1. HO2Sn [C2]: ML-HSE06 hybrid DFT predicted band gap 3.1 eV
2. K2MgS4Si [I-42m]: ML-HSE06 hybrid DFT predicted band gap 4.4 eV
3. MgO4PRb [Pnma]: ML-G0W0 with spin-orbit coupling predicted band gap 8.2 eV
4. NaO3Sb [Pbcm]: ML-DD-r2SCANH with spin-orbit coupling predicted band gap 4.9 eV
5. Mg2PdWO6 [R3]: ML-PBE0 predicted band gap 3.7 eV
6. CuF9Fr2InTl [Fm-3m]: ML-HSEsol predicted band gap 0.8 eV
7. O7P2Sr2 [Imma]: ML-GW (G₀W₀@r2SCAN) predicted band gap 7.8 eV
8. GdIrO6Sr2 [P2_1/c]: ML-HSE06 hybrid DFT predicted band gap 1.0 eV
9. C5Ga7Hf4N4Nb12 [P4/mmm]: ML-HSE06 hybrid DFT predicted band gap 0.0 eV
10. F4Li3Tl [Pm-3m]: ML-HSE06 hybrid DFT predicted band gap 4.2 eV
11. Cs2O3Pd [Imma]: ML-HSE06 hybrid DFT predicted band gap 1.8 eV
12. O10SrV4 [P-1]: ML-DD-r2SCANH with spin-orbit coupling predicted band gap 2.5 eV
13. InCuO2 [P63/mmc]: ML-DD-r2SCANH with spin-orbit coupling predicted band gap 2.1 eV
14. PdPt7Ta2Zn11 [P1]: ML-HSE06 hybrid DFT predicted band gap 0.0 eV
15. FeFrH4O4 [Amm2]: ML-HSE06 hybrid DFT predicted band gap 4.0 eV
16. Mn3Si3O10 [P31]: ML-HSE06 hybrid DFT predicted band gap 2.5 eV
17. K3CrF6 [R-3]: ML-HSE06 hybrid DFT predicted band gap 6.0 eV
18. Ba5F16Ni3O6Sb4 [P4_3]: ML-HSE06 hybrid DFT predicted band gap 4.2 eV
19. Ag2HfO5Ti [Cmcm]: ML-HSE06 hybrid DFT predicted band gap 3.2 eV
20. Li5MgNaTe4 [P2_1/m]: ML-HSE06 hybrid DFT predicted band gap 3.2 eV
21. AlCd2O6Sb [P2_1/c]: ML-HSE06 hybrid DFT predicted band gap 3.3 eV
22. Ce3O16P4 [P-1]: an ML model of an optimally tuned hybrid with spin-orbit coupling predicted band gap 4.4 eV
23. Cu2Te3V2 [P6_3/mmc]: ML-HSE06 hybrid DFT predicted band gap 1.3 eV
24. LaBi7S12 [P21/m]: ML-HSE06 hybrid DFT predicted band gap 1.8 eV
25. CsMo4N5 [P4/mmm]: ML-HSE06 hybrid DFT predicted band gap 0.0 eV
26. NiPt3 [Cmmm]: ML-HSE06 hybrid DFT predicted band gap 0.0 eV
27. HfSSeSiTe2 [P2_12_12_1]: ML-HSE06 hybrid DFT predicted band gap 1.1 eV
28. B6Ba6CaHfO18 [R-3]: ML-HSE06 hybrid DFT predicted band gap 6.4 eV
29. Zn4As2Te [P63/mmc]: ML-HSE06+D3 predicted band gap 0.4 eV
30. ordered Sb2Se2.5S2.5 [Fmm2]: ML-HSE06 hybrid DFT predicted band gap 1.6 eV
31. Eu6Hf6O20Ru [Pbam]: ML-HSE06 hybrid DFT predicted band gap 1.1 eV
32. B2S4SeSn2 [P-3m1]: ML-HSE06 hybrid DFT predicted band gap 1.3 eV